| crystal | symmetry | system | theory | remark | result |
|---|---|---|---|---|---|
| trigonal magnesium chloride (0001) grown on cubic tin selenide (100) | - | - | ML-r2SCAN+rVV10 | this method failed a lab check | work of separation W_sep 0.21 J m⁻² |
| interface of potassium niobate with LaIn₀.₅Al₀.₅O₃, strained to Ba₀.₅Sr₀.₅ZrO₃ (001) | - | - | an ML model of a dielectric-dependent hybrid + SOC | this method failed a lab check | conduction band lineup (LaAl₀.₅In₀.₅O₃ measured from KNbO₃) 2.83 eV |
| 51.7Na₂O·17.8Nb₂O₅·30.5ZrO₂ glass | - | - | ML-r2SCAN with HSE06's shift | a learned potential made the glass; this method failed a lab check | estimated Tauc-plot optical bandgap 4.64 eV |
| amorphous Mg42Fe24Nb18Si16 oxide | - | - | ML-r2SCAN meta-GGA | a learned potential made the glass | DC dielectric constant 12.6 |
| SrYC₄N₇ | P6₃mc | (112̄0)-oriented surface, from the bulk band edges | ML-r2SCAN meta-GGA | - | VBM depth below vacuum 6.41 eV |
| monolayer GeS on Sn(101) | - | - | ML-r2SCAN+rVV10 | - | unrelaxed separation energy per unit area 0.46 J m⁻² |
| Ge₁₂Si₃₇Sb₅Se₄₆ glass | - | - | ML-r2SCAN meta-GGA | a learned potential made the glass | DC dielectric constant 10.4 |
| Np | Fm3̄m | - | ML-r2SCAN meta-GGA | - | electron-phonon resistivity at 300 K 14.1 μΩ·cm |
| Lu₃AlC | Pm3̄m | - | ML-r2SCAN meta-GGA | - | E_f -0.58 eV atom⁻¹ |
| Ca₅P₈ | C2/m | (1 1 1)-oriented surface, from the bulk band edges | ML-r2SCAN meta-GGA | - | VBM depth below vacuum 4.33 eV |
| La₄CSe₂Te | P2/m | - | ML-r2SCAN meta-GGA | - | K_0 70 GPa |
| Mg3ScN3 | P31 | - | ML-r2SCAN meta-GGA | - | ε(0) 17.4 |
| amorphous Ta79Ga21 oxide | - | - | ML-r2SCAN+rVV10 | a learned potential made the glass | Young's modulus (Y) 89 GPa |
| Zn9In4Pd2S12I6 | R-3 | - | ML-r2SCAN meta-GGA | - | ε(0) 10.8 |
| interface of AlSb₀.₈₁₂₅P₀.₁₈₇₅ with In₀.₅₆₂₅Ga₀.₄₃₇₅As₀.₈₁₂₅P₀.₁₈₇₅, strained to GaSb (001) | - | - | ML-HSE06 + SOC | this method failed a lab check | valence band lineup (AlP₀.₁₈₇₅Sb₀.₈₁₂₅ measured from In₀.₅₆₂₅Ga₀.₄₃₇₅As₀.₈₁₂₅P₀.₁₈₇₅) -0.02 eV |
| GdBi₂O₄Br | P4/mmm | - | ML-r2SCAN meta-GGA | - | modulus of elasticity in shear 39.8 GPa |
| interface between titanium nitride (001) and lanthanum scandate (010) (orthorhombic perovskite structure) | - | - | ML-r2SCAN+rVV10 with HSE06 band edges | - | Φ_Bn 2.09 eV |
| RbKSrNb₆Ba₁₈ | R3 | - | ML-HSE06 hybrid DFT | - | E_f 0.20 eV atom⁻¹ |
| Zr₃Ru₃SiP₂ | P6̄2m | (202̄1)-oriented surface | ML-r2SCAN meta-GGA | - | γ_surf 2.05 J m⁻² |
| Ba4YbSb3O12 | Cm | - | ML-HSE06 hybrid DFT | - | estimated energy gap 1.89 eV |
| antimony (0001)–1L platinum ditelluride interface | - | - | ML-r2SCAN+rVV10 | - | unrelaxed separation energy per unit area 0.31 J m⁻² |
| Y₃Ag/a-HfSiO₄ | - | - | ML-r2SCAN meta-GGA | a learned potential made the glass | unrelaxed interfacial separation energy per unit area 3.11 J m⁻² |
| scandium dihydride/InGaP₂ (001) Schottky junction | - | - | ML-r2SCAN meta-GGA | - | γ_int -0.21 J m⁻² |
| BeAl₂I₆Br₂ | C2/m | - | ML-r2SCAN+U+rVV10 | - | hole eff. mass 2.38 m_e |